ML estimates for materials that may not exist

ML-r²SCAN run on ZnSiSbP (I2_12_12_1, No. 24) (remark: without LO-TO splitting) finished: top zone-centre optical mode = 442 cm^-1
ML-HSE run on BaHg3O4 (I4/mmm, No. 139) finished: estimated bandgap = 1.01 eV
ML-r²SCAN run on Na2H4Te2O7 (P-1) finished: optical permittivity ε_opt = 3.03
ML-r2SCAN+rVV10 run on Nb2CS2 contact to MoSSe monolayer (Se side down) finished: unrelaxed work of separation W_sep = 0.36 J/m²
ML-HSE06 + spin-orbit coupling run on Sn0.125Ge0.875/Ga0.9375Al0.0625As, coherently strained to (110)-oriented Ge (remark: this method failed a lab check) finished: valence band offset (Ge0.875Sn0.125 relative to Al0.0625Ga0.9375As) = 0.90 eV
ML-r²SCAN run on Al (Fm-3m), dilute La solute finished: enthalpy of solution from the pure element = 0.45 eV
ML-r²SCAN run on PdAuBi3 (Imm2, No. 44), neutral vacancy on the Au sublattice (V_{Au}), gold chemical potential at its upper limit finished: energy of formation = 0.51 eV
ML-DD-RSH-CAM run on BaCa2GaO4F (I4/mcm), Si on Ga's site (remark: further charges may be stable) finished: transition level ε(+/0) measured from the VBM = 6.87 eV
ML-r²SCAN run on In2Sn2BPt7 (Amm2, No. 38) finished: plasma frequency ω_p = 4.14 eV
ML-GGA-PBEsol run on ZrIr2Al2 (I4/mmm, No. 139), (4 1 1) surface plane finished: surface formation energy = 2.06 J/m²
ML-HSE06 + spin-orbit coupling run on Al0.6875Ga0.3125As0.3125P0.6875/AlP0.875As0.125, coherently strained to (001)-oriented AlAs0.625P0.375 (remark: this method failed a lab check) finished: valence band offset (Al0.6875Ga0.3125As0.3125P0.6875 relative to AlAs0.125P0.875) = 0.27 eV
ML-r2SCAN+rVV10 run on Ge2BiSe3 (P2_1/m, No. 11) finished: incompressibility = 26.5 GPa
ML-r²SCAN run on C12H10O4S2 (P-1, No. 2) finished: high-frequency dielectric constant ε_∞ (r2SCAN) = 3.20
ML-r2SCAN with HSE06 band edges run on ZnTiO3 (R3c, No. 161), Ti on the Zn site (Ti_{Zn}) (remark: further charges may be stable) finished: transition level ε(0/-) measured from the VBM = 4.04 eV
ML-r²SCAN run on amorphous SiO2/HfO2 with an oxide layer of 75% Ti and 25% Sc (remark: a learned potential made the glass; this method failed a lab check; the HfO2 is largely crystalline) finished: ΔV_th = -0.066 V
ML-HSE run on zircon-type HoVO4, W atom occupying a vanadium lattice site (W_{V}) (remark: further charges may be stable; 4f levels left out) finished: transition level ε(+/0) measured from the VBM = 3.86 eV
ML-r2SCAN+rVV10 run on Ga(010) on Li-ended LiAlO2(101) (γ-LiAlO2 structure) (remark: this method failed a lab check) finished: work of separation W_sep = 0.61 J/m²
ML-r2SCAN+rVV10 with HSE06 band edges run on BaAg2SnSeS3 (P1, No. 1), Mn atom occupying a Sn lattice site (Mn_{Sn}) (remark: further charges may be stable) finished: transition level ε(0/-) measured from the VBM = 0.20 eV
ML-r²SCAN run on Nb3Ca on amorphous HfSiO4 (remark: a learned potential made the glass) finished: unrelaxed work of separation = 2.21 J/m²
ML-r2SCAN+rVV10 run on P21/c Mg3P2O8(011) on P41212 TeO2(101) (remark: this method failed a lab check) finished: work of separation W_sep = 0.62 J/m²
an ML model of a dielectric-dependent hybrid + spin-orbit coupling run on β-Al1.25In0.25Ga0.5O3/β-AlIn0.25Ga0.75O3 on β-AlGaO3(010) (remark: this method failed a lab check) finished: conduction band offset (β-AlIn0.25Ga0.75O3 relative to β-Al1.25In0.25Ga0.5O3) = -0.14 eV
ML-r²SCAN run on Zr24Co3Ge4Pd (C2/c, No. 15) finished: incompressibility = 112 GPa
ML-r2SCAN+rVV10 run on Sr4P2Se (Fd-3m, No. 227), neutral vacancy on the Se sublattice (V_{Se}), selenium chemical potential at its upper limit finished: energy of formation = 4.80 eV
ML-r2SCAN+rVV10 run on AgGeSbI6 (P312, No. 149) finished: hole effective mass m_p* = 1.09 m0
ML-r2SCAN+rVV10 run on CsKSnOS2 (C2/m) finished: hole effective mass m_p* = 3.3 m0
ML-r²SCAN run on C14H16O (P-1, No. 2) finished: conduction-band effective mass = 6.1 m0
ML-r²SCAN run on Mo3N (Pm-3n, No. 223), (2 2 1) surface plane finished: surface formation energy = 2.59 J/m²
ML-r²SCAN run on MgCo6Zn6 (Immm) finished: estimated bandgap = 0.00 eV
ML-r2SCAN+rVV10 run on Ti(0001) on Ni2Si(101) (remark: this method failed a lab check) finished: work of separation W_sep = 4.83 J/m²
ML-r²SCAN run on Ta3Sb on c-BN(110) finished: interfacial energy = 3.46 J/m²
ML-r2SCAN+rVV10 run on Cu2MoO4 (R-3, No. 148), neutral vacancy on the O sublattice (V_{O}), oxygen chemical potential at its upper limit finished: energy of formation = 4.17 eV
ML-r2SCAN+rVV10 run on GeSbSe glass (atomic ratio Ge:Sb:Se = 52:11:37) (remark: a learned potential made the glass) finished: ΔE_form = -0.03 eV per atom